All values below are estimates from a machine-learned model of what the named method would give, not calculations or measurements. Some random noise has been added.

Our ML-r2SCAN estimate of the relaxed work of separation (impurity left on the energetically preferred surface) for Be(0001) on MgF2(101) (rutile structure) with S at 4.9 atoms per nm² trapped beneath the film (remark: not checked against measurements) is about 0.0 J/m².
We report the ML-r2SCAN relaxed work of adhesion for Co(0001) bonded to X1 oxyorthosilicate-type La2SiO5(100) with 1.3e15 atoms/cm² of H in between (remark: not checked against measurements) as 0.4 J/m2.
Density functional theory with ML-r2SCAN+rVV10 puts the relaxed work of separation for WO3(010) (monoclinic tungsten trioxide structure) covered first with 1.8 H atoms per square nanometre and then with Rh(111) (remark: this method failed a lab check: a work of adhesion's change between two substrates) at 0.80 J/m2.
Within the ML-HSE06 approximation, the neutral-state binding energy for Cr on the Ge sublattice and one Be atom in place of a host Ge atom on neighbouring sites in Ge (Fd-3m) takes the value about 0.58 eV.
This section concerns N substituting for Si at the interface of SiGe(001) with an overlayer of HfSi (remark: an idealized interface), whose segregation energy in ML-r2SCAN is about -4.12 eV.
Q: What is the ML-r2SCAN+rVV10 relaxed interfacial work of separation for an interface holding N at an areal density of 4.1 nm^-2 between Cu(001) and Mo2C(111) (ζ-Fe2N structure) (remark: this method has passed no lab check, and failed one on pairs that react)? A: 2.79 J/m2.
In the case of the W interstitial attached to a single B4V defect in germanium, the capture energy (drop in energy on adding one neutral interstitial to the neutral cluster) from ML-HSE06 is 4.8 eV.
The predicted interstitial binding energy (relative to the existing neutral cluster and a distant neutral interstitial, positive if bound) for an interstitial Al atom added to a vacancy whose nearest neighbours include three Be in Ge (Fd-3m), using ML-HSE06, is about 3.65 eV.
ML-r2SCAN best-site segregation energy (interface minus semiconductor interior) for Zr5Ge3 on Si(001) with Co at an interstitial site at the interface (remark: an idealized interface): about -4.0 eV.
The ML-HSE06 result for the defect-pair binding energy (all species neutral, positive for attraction) of a pair of adjacent defects in Sc2O3 (Ia-3) comprising an interstitial N atom and an interstitial Mo atom is 5.0 eV.
With the ML-r2SCAN functional, the dopant segregation energy for Al on the Si sublattice at an interface site in the Sc5Si3 (Mn5Si3 type)/SiGe(001) stack (remark: an idealized interface) works out to -1.2 eV.
Entry for the interface between Pt3Sn(111) and O-ended delafossite-type PdCoO2(0001) containing Al impurities at 9.0e14 cm⁻² (remark: not checked against measurements): ML-r2SCAN relaxed work of separation = 3.8 J/m2.
Entry for the In(101)-on-Ta-ended ε-Fe2N-type Ta2N(0001) interface carrying F at 9.1 atoms per nm² (remark: this method has passed no lab check, and failed one on pairs that react): ML-r2SCAN+rVV10 relaxed work of separation (impurity left on the energetically preferred surface) = 0.9 J/m².
In ML-HSE06, the binding energy (separated minus paired, all defects neutral) associated with a defect pair in SiGe, ordered as zinc blende (the real alloy is random) with Zr at a site normally held by Si next to an interstitial H atom is 1.1 eV.
Density functional theory with ML-r2SCAN+rVV10 puts the separation energy per unit area (after relaxation, impurity kept on the side that minimizes the energy) for Fe(110) deposited over 11.2 atoms/nm² of O on rock salt-type TiN(001) (remark: this method has passed no lab check, and failed one on pairs that react) at about 2.15 J/m².
